Surrogate-model predictions

ML-estimated r²SCAN+rVV10 run on Pm-3m VRh3 (111) with a P4/mmm CuAu (001) overlayer finished: W_sep = 3.87 J m⁻²
ML-estimated r²SCAN+rVV10 run on I-43m Pd16S7 (110) with a Fm-3m NbN (100) overlayer finished: W_sep = 2.03 J m⁻²
ML-estimated r²SCAN+rVV10 run on P21/c Pt5Se4(001) on Fm-3m YB12(110) finished: W_sep = 2.03 J m⁻²
ML-estimated r²SCAN+rVV10 run on Fm-3m Cs2TeCl6 (100) with a Fm-3m CaTe (100) overlayer finished: W_sep = 0.17 J m⁻²
ML-estimated r²SCAN+rVV10 run on P4/mmm TiAl(101) on P63mc MoN(10-11) finished: W_sep = 3.93 J m⁻²
ML-estimated r²SCAN+rVV10 run on I4/mcm Hf2Si(211) on Im-3m Mo(110) finished: W_sep = 4.9 J m⁻²
ML-estimated r²SCAN+rVV10 run on Pm-3m BaSnO3 (100) with a Pmmn Cu3Al (001) overlayer (remark: this method failed a lab check: work of separation) finished: W_sep = 2.07 J m⁻²
ML-estimated r²SCAN+rVV10 run on Fm-3m Mg2Sn (110) with a Fm-3m ZrN (100) overlayer (remark: this method failed a lab check: work of separation) finished: W_sep = 1.22 J m⁻²
ML-estimated r²SCAN+rVV10 run on Zr (0001)/N-ended Ti3AlN (001) (antiperovskite structure) interface (remark: this method has passed no lab check, and failed one on pairs that react) finished: W_sep = 3.61 J m⁻²
ML-estimated r²SCAN+rVV10 run on P6_3mc ZnS (10-10) with an Immm Rb2PtS2 (011) overlayer finished: W_sep = 0.62 J m⁻²
ML-estimated r²SCAN+rVV10 run on P6_3/mmc Sr (10-11) with a P6_222 NbGe2 (10-10) overlayer finished: W_sep = 2.24 J m⁻²
ML-estimated r²SCAN+rVV10 run on Fddd RuGa2 (001) with a P6_3/mcm Y5Si3 (0001) overlayer (remark: this method failed a lab check: work of separation) finished: W_sep = 2.61 J m⁻²